Properties predicted by machine learning for known or invented materials

MgNiCr (P-62m, #189) | ML-DFT (r2SCAN) | electron-phonon resistivity at 300 K: 61 μΩ-cm
Hf(0001)–1L-MoSe2 interface | ML-r2SCAN+rVV10 | ideal work of separation (unrelaxed): 2.11 J/m^2
amorphous Si35.1Hf1.8O41.6N21.5 | ML-r2SCAN with HSE06's shift (remark: a learned potential made the glass; this method failed a lab check) | estimated optical band gap Eg from the Tauc plot: 4.79 eV
orthorhombic Zr3N4, vanadium substitutional on zirconium | ML-hybrid DFT (HSE06) (remark: further charges may be stable) | (0/-1) defect level above the top of the valence band: 1.40 eV
amorphous Si35Al32Sr25Y8 oxide | ML-DFT (r2SCAN) (remark: a learned potential made the glass) | energy of formation (E_form): -3.20 eV per atom
SrCaB4Ir6 (I4/mmm) | ML-DFT (r2SCAN) | plasma frequency: 4.00 eV
monolayer HfS2 on Rh(111) | ML-r2SCAN+rVV10 with HSE06 band edges (remark: this method failed a lab check) | Schottky barrier height for electrons: 0.55 eV
Mn2P2O6 (C2/m, #12), T/K = 300 | ML-r2SCAN+rVV10 | kL (no isotope scattering): 4.9 W m⁻¹ K⁻¹
ZrRu on amorphous HfO2 | ML-DFT (r2SCAN) (remark: a learned potential made the glass) | work of separation W_sep without relaxation: 3.26 J/m^2
Hf6Rh7Y16 (Fm-3m), neutral Rh vacancy, Rh-rich | ML-DFT (r2SCAN) | formation energy: 2.63 eV
a-Si0.61Al0.31Ti0.08O1.632N0.142 | ML-hybrid DFT (HSE06) (remark: a learned potential made the glass) | estimated band gap including tail states: 3.88 eV
SrLuHO2 (R3m, #160) | ML-DD-r2SCANH with spin-orbit coupling | estimated bandgap energy: 6.09 eV